{"formula": "monolayer arsenene on CoSi2(110)", "xc": "ML-r²SCAN+rVV10", "unrelaxed work of separation [J/m²]": 1.34}
{"formula": "Nb₂CS₂/monolayer PdS₂", "xc": "ML-r²SCAN+rVV10", "unrelaxed work of separation [J/m²]": 0.30}
{"formula": "monolayer GeSe on Cd(10-10)", "xc": "ML-r²SCAN+rVV10", "unrelaxed work of separation [J/m²]": 0.55}
{"formula": "Ta₂Se/monolayer InSe", "xc": "ML-r²SCAN+rVV10", "unrelaxed work of separation [J/m²]": 0.30}
{"formula": "ZrTe₂/monolayer BiOCl", "xc": "ML-r²SCAN+rVV10", "unrelaxed work of separation [J/m²]": 0.21}
{"formula": "Ir (100)/monolayer HfS₂", "xc": "ML-r²SCAN+rVV10", "unrelaxed work of separation [J/m²]": 2.03}
{"formula": "Ni (100)/monolayer WSSe (S side down)", "xc": "ML-r²SCAN+rVV10", "unrelaxed work of separation [J/m²]": 1.52}
{"formula": "Mg (101̄0)/monolayer antimonene", "xc": "ML-r²SCAN+rVV10", "unrelaxed work of separation [J/m²]": 0.63}
{"formula": "Pb (100)/monolayer ZrS₃", "xc": "ML-r²SCAN+rVV10", "unrelaxed work of separation [J/m²]": 0.36}
{"formula": "In (101)/monolayer WSe₂", "xc": "ML-r²SCAN+rVV10", "unrelaxed work of separation [J/m²]": 0.39}
{"formula": "Rh (111)/monolayer PtS₂", "xc": "ML-r²SCAN+rVV10", "unrelaxed work of separation [J/m²]": 2.00}
{"formula": "NiSi₂ (110)/monolayer PtS₂", "xc": "ML-r²SCAN+rVV10", "unrelaxed work of separation [J/m²]": 0.51}
{"formula": "Pt (110)/monolayer phosphorene", "xc": "ML-r²SCAN+rVV10", "unrelaxed work of separation [J/m²]": 3.75}
{"formula": "Au (111)/monolayer PtTe₂", "xc": "ML-r²SCAN+rVV10", "unrelaxed work of separation [J/m²]": 0.94}
{"formula": "Pb (110)/monolayer PtTe₂", "xc": "ML-r²SCAN+rVV10", "unrelaxed work of separation [J/m²]": 0.55}
{"formula": "W (111)/monolayer MoSe₂", "xc": "ML-r²SCAN+rVV10", "unrelaxed work of separation [J/m²]": 1.73}